{"formula": "US2Br2", "sg": "P-1", "xc": "ML-r2SCAN+rVV10", "magnetisation μ0M [T]": 0.013}
{"formula": "Mn2RhGa", "sg": "I4/mmm", "xc": "ML-r²SCAN", "magnetisation μ0M [T]": 0.006}
{"formula": "Zr2MnLi3Sb3", "sg": "C2", "xc": "ML-r²SCAN", "magnetisation μ0M [T]": 0.006}
{"formula": "CrNb5C3", "sg": "Cmc21", "xc": "ML-r²SCAN", "magnetisation μ0M [T]": 0.001}
{"formula": "Eu5Hf3O12F", "sg": "P-1", "xc": "ML-r²SCAN", "magnetisation μ0M [T]": 1.282}
{"formula": "ZnGaCoNi", "sg": "P4/mmm", "xc": "ML-r²SCAN", "magnetisation μ0M [T]": 0.000}
{"formula": "CeGaGe5", "sg": "I4/mcm", "xc": "ML-r²SCAN", "magnetisation μ0M [T]": 0.015}
{"formula": "NpAl5CuSiSe10", "sg": "P21/c", "xc": "ML-r²SCAN", "magnetisation μ0M [T]": 0.095}